Surrogate-model predictions

| crystal | method | work of separation [J m-2] |
|---|---|---|
| P63/mmc Os(10-11) on Pm-3m HoHg(100) | ML-estimated r2SCAN+rVV10 | 4.09 |